rhombohedral MnZn2Sb2P6O24 [R-3, No. 148] by ML-r²SCAN+U and HSE06 => total infrared intensity 27163 km/mol
cubic Y2C3S9 [I2_13, No. 199] by ML-r2SCAN => total infrared intensity 6866 km/mol
rhombohedral Zr2RbSb3O12 [R-3c, No. 167] by ML-r2SCAN => total infrared intensity 18156 km/mol
hexagonal YK3Si2O7 [P6_3/mcm, No. 193] by ML-r²SCAN and HSE06 => total infrared intensity 8676 km/mol
trigonal HfCaTeO6 [P-31c, No. 163] by ML-r2SCAN => total infrared intensity 6543 km/mol
Sr2AuAs [Fm-3m] by ML-r²SCAN+rVV10 and r²SCAN => total infrared intensity 1375 km/mol
Pr5Mg10Ir4Ru2O36 [C2/m] by ML-PBEsol+U => total infrared intensity 34929 km/mol
cubic Zn26PbS27 [F-43m, No. 216] by ML-r2SCAN => total infrared intensity 7941 km/mol
Ag2InAlOS3 [P1] by ML-r2SCAN => total infrared intensity 3750 km/mol
rhombohedral WY6O12 [R-3, No. 148] by ML-r²SCAN+U and HSE06 => total infrared intensity 20148 km/mol
Ba5Be2AuI13 [Pna21] by ML-r²SCAN+rVV10 and r²SCAN => total infrared intensity 2564 km/mol
orthorhombic AlCa3As3 [Pnma, No. 62] by ML-r2SCAN => total infrared intensity 2761 km/mol
TlCrV2O7 [P2/c] by ML-r²SCAN+U and HSE06 => total infrared intensity 10727 km/mol
Ra2Zn2Sb2O [P63/mmc] by ML-r²SCAN+rVV10 and r²SCAN => total infrared intensity 2960 km/mol
orthorhombic CuPdC4N4 [Cmcm, No. 63] by ML-r²SCAN+rVV10 and HSE06 => total infrared intensity 2304 km/mol
Li2SrS2 [Cmce] by ML-r2SCAN => total infrared intensity 1902 km/mol
cubic ZnSe4S3 [Fd-3m, No. 227] by ML-r²SCAN+rVV10 and r²SCAN => total infrared intensity 1670 km/mol
GaNbO4 [Cmcm] by ML-r2SCAN => total infrared intensity 6074 km/mol
orthorhombic AgLaBaTeSe2 [Cmcm, No. 63] by ML-r²SCAN+rVV10 and r²SCAN => total infrared intensity 1158 km/mol
triclinic BaB4O6F2 [P-1, No. 2] by ML-r2SCAN => total infrared intensity 10242 km/mol
orthorhombic GaAgSSe [I2_12_12_1, No. 24] by ML-r²SCAN+rVV10 and r²SCAN => total infrared intensity 908 km/mol
trigonal FeNbCe2Ba8O16 [P3m1, No. 156] by ML-r²SCAN+U and HSE06 => total infrared intensity 25414 km/mol
tetragonal Zn3Ag4F10 [I4/mmm, No. 139] by ML-PBEsol+U => total infrared intensity 3404 km/mol